Machine-learning estimates, not calculations

{"formula": "4H-SiC", "case": "interstitial Cu next to interstitial N", "xc": "estimated HSE06", "binding energy in the neutral charge state [eV]": 2.46}
{"formula": "diamond-cubic Ge", "sg": "Fd-3m", "case": "Si occupying one Ge site directly beside an interstitial K atom", "xc": "ML-predicted HSE06", "complex binding energy with E_F at mid-gap [eV]": 0.03}
{"formula": "monoclinic HfO2", "sg": "P21/c", "case": "complex of an interstitial Ni atom and the La-on-Hf substitution at nearest-neighbour separation", "xc": "ML-predicted HSE06", "association energy for La_Hf(-1) + Ni_i(+2) → La_Hf–Ni_i(+1) [eV]": 0.77}
{"formula": "β-Ga2O3", "case": "complex of Ca at a Ga site and substitutional Mo on the Ga sublattice", "xc": "surrogate HSE06", "fixed-charge binding energy for Ca_Ga(-1) + Mo_Ga(+2) → Ca_Ga–Mo_Ga(+1) [eV]": 0.91}
{"formula": "ZnTe", "sg": "F-43m", "case": "Mn replacing a Zn atom paired with Zr substituting for Zn", "xc": "ML-predicted HSE06", "binding energy of the complex formed via Mn_Zn(0) + Zr_Zn(0) → Mn_Zn–Zr_Zn(0) [eV]": 0.37}
{"formula": "bixbyite In2O3", "case": "one N atom in an interstitial position paired with one Cl atom in place of a host O atom at nearest-neighbour distance", "xc": "ML-HSE06", "binding energy for Cl_O(+1) + N_i(+2) → Cl_O–N_i(+3) [eV]": -1.39}
{"formula": "wurtzite ZnO", "sg": "P63mc", "case": "Al on Zn's site next to K on Zn's site", "xc": "ML-estimated HSE06", "charge-conserving binding energy for Al_Zn(+1) + K_Zn(-1) → Al_Zn–K_Zn(0) [eV]": 0.63}
{"formula": "diamond cubic Si", "sg": "Fd-3m", "case": "1NN complex of Pt at a site normally held by Si with interstitial Cr", "xc": "surrogate HSE06", "binding energy (positive if they attract) (Pt_Si(0) + Cr_i(+1) → Pt_Si–Cr_i(+1)) [eV]": 0.85}
{"formula": "HfZrO4", "sg": "Pc", "case": "nearest-neighbour pair of a single Cu atom replacing Hf and the Li_i defect, an ordered alloy", "xc": "estimated HSE06", "binding energy (positive if they attract) (Cu_Hf(0) + Li_i(+1) → Cu_Hf–Li_i(+1)) [eV]": 0.78}
{"formula": "wurtzite AlN", "case": "nearest-neighbour configuration of a single Mg atom replacing Al and substitutional Lu on the Al site", "xc": "ML-predicted HSE06", "binding energy in the neutral charge state [eV]": 0.14}
{"formula": "h-BN", "sg": "P63/mmc", "case": "missing B atom beside La substituting for B", "xc": "estimated HSE06", "binding energy (positive if they attract) (La_B(0) + v_B(-1) → La_B–v_B(-1)) [eV]": 3.22}
{"formula": "bulk 2H-WSe2", "case": "Al_W-Nb_W complex", "xc": "surrogate HSE06", "binding energy (positive if they attract) (Al_W(0) + Nb_W(-1) → Al_W–Nb_W(-1)) [eV]": 0.07}
{"formula": "cubic Y2O3", "case": "Ni on Y's site next to P on O's site", "xc": "surrogate HSE06", "binding energy of the -4 complex [eV]": 0.2}
{"formula": "InGaZnO4", "sg": "P2/m", "case": "single Ga atom replacing Zn with the As-on-In substitution as its nearest neighbour, an ordered alloy", "xc": "ML-estimated HSE06", "neutral complex dissociation energy [eV]": 0.12}
{"formula": "rutile SnO2", "case": "nearest-neighbor pair of Hf in place of one Sn atom and Ga at a Sn site", "xc": "surrogate HSE06", "binding energy (positive if they attract) (Fermi level at mid-gap) [eV]": 0.11}
{"formula": "hexagonal La2O3", "case": "one Fe atom in an interstitial position with an extra Cr atom between lattice sites as its nearest neighbour", "xc": "ML-predicted HSE06", "binding energy of the complex formed via Cr_i(+1) + Fe_i(0) → Cr_i–Fe_i(+1) [eV]": 0.52}